Surrogate-model predictions

Fm-3m Co2MnSi(110) on P4/nmm CaHBr(001) by ML-predicted r2SCAN+rVV10 (remark: this method failed a lab check: work of separation) -> ideal work of separation (W$_{sep}$) 0.3 J m⁻²
Pnma CaSc2O4(001) on Fm-3m BaS(100) by ML-predicted r2SCAN+rVV10 -> ideal work of separation (W$_{sep}$) 0.74 J m⁻²
TaN(10$\bar{1}$0) [P$\bar{6}$m2] deposited on rock-salt LiF(100) by ML-predicted r2SCAN+rVV10 (remark: this method failed a lab check: work of separation) -> ideal work of separation (W$_{sep}$) 1.01 J m⁻²
orthorhombic PdGe(011) deposited on monoclinic TaON(11$\bar{1}$) by ML-predicted r2SCAN+rVV10 (remark: this method failed a lab check: work of separation) -> ideal work of separation (W$_{sep}$) 1.11 J m⁻²